However they are worded, all statements below give machine-learned estimates of the named method's results, not calculations or measurements. Some random noise has been added.

For the P_Si substitutional defect at the boundary between Si(110) and a film of PdSi (remark: an idealized interface), the dopant segregation energy (best interface site relative to the semiconductor interior, negative if the interface is preferred) expected from ML-r2SCAN is -0.6 eV.
As for the amorphous Lu0.8Nb0.2O1.7/Ge(001) heterointerface hosting substitutional B (remark: an idealized interface; a learned potential made the glass), the energy of segregation (dopant at the optimal interface site minus dopant in the semiconductor) with ML-r2SCAN comes out at about -1.7 eV.
With the ML-r2SCAN functional, the best-site segregation energy for S occupying one Si site sitting between the YGa2 film and the SiGe(001) surface (remark: an idealized interface) works out to -2.51 eV.
At the ML-r2SCAN level, the interfacial segregation energy for substitutional Be on the Si site at the plane of contact between Nb and Si(001) (remark: an idealized interface) is -2.59 eV.
The ML-r2SCAN segregation energy (energy change on moving the dopant from inside the semiconductor to its most stable interface site) for the Mo_i defect at the buried interface of CaGe (CrB type)-covered Si(001) (remark: an idealized interface) is -0.8 eV.
Based on ML-r2SCAN, the dopant segregation energy for vanadium at an interstitial site in the interfacial region of ZrC (rock salt)/Si(110) (remark: an idealized interface) is estimated at -1.6 eV.
